Machine-learning estimates, not calculations

Pm-3m NiAl(110) on R-3m RbLaO2(0001) was studied in surrogate r2SCAN+rVV10 (remark: this method failed a lab check: work of separation), where its ideal work of separation (W_sep) equals 0.5 J/m2.
Cmce Ga(001) on C2/m Zn2V2O7(110) was studied in surrogate r2SCAN+rVV10 (remark: this method failed a lab check: work of separation), where its ideal work of separation (W_sep) equals 0.6 J/m2.
Fm-3m thorium mononitride (100) deposited on Cmcm CaTi2O4(001) was studied in surrogate r2SCAN+rVV10, where its ideal work of separation (W_sep) equals 1.6 J/m2.
Cmcm CaAg(001) deposited on P42/mnm nickel fluoride (100) was studied in surrogate r2SCAN+rVV10 (remark: this method failed a lab check: work of separation), where its ideal work of separation (W_sep) equals 0.8 J/m2.
Within surrogate r2SCAN+rVV10, P63/mmc titanium(10-10) deposited on P63/mmc Zr2N2S(0001) (remark: this method failed a lab check: work of separation) is found to have an ideal work of separation (W_sep) of 3.9 J/m2.
Pnma titanium monoboride (210) deposited on Fd-3m NdMg2(110) was studied in surrogate r2SCAN+rVV10, where its ideal work of separation (W_sep) equals 2.4 J/m2.
Immm V3B4(110) deposited on P63/mmc thulium(0001) was studied in surrogate r2SCAN+rVV10, where its ideal work of separation (W_sep) equals 3.9 J/m2.
Cmmm Nb5B6(010) deposited on P4/mbm rubidium tetrafluoroaluminate (001) was studied in surrogate r2SCAN+rVV10 (remark: this method failed a lab check: work of separation), where its ideal work of separation (W_sep) equals 0.2 J/m2.
Within surrogate r2SCAN+rVV10, Fm-3m nickel(111) deposited on R-3m Ca2Pt3O8(0001) (remark: this method failed a lab check: work of separation) is found to have an ideal work of separation (W_sep) of 0.7 J/m2.
Pm-3m Pd3Sn(100) deposited on P4/nmm HfSiS(001) was studied in surrogate r2SCAN+rVV10, where its ideal work of separation (W_sep) equals 1.7 J/m2.
Within surrogate r2SCAN+rVV10, Fd-3m germanium(100) deposited on Fm-3m potassium fluoride (100) is found to have an ideal work of separation (W_sep) of 0.2 J/m2.
I41/amd yttrium disilicide (101) deposited on P-6m2 gallium selenide (0001) was studied in surrogate r2SCAN+rVV10 (remark: this method failed a lab check: work of separation), where its ideal work of separation (W_sep) equals 0.6 J/m2.